# Predictions of a model fitted to DFT for possibly hypothetical materials (not calculations)

## Nb13Ag3 (Amm2)
ML-r2SCAN results
heat of formation: 0.09 eV atom⁻¹

## Hf18Zr3Ag2GeAu6 (P63mc)
ML-r2SCAN results
estimated electronic band gap: 0.00 eV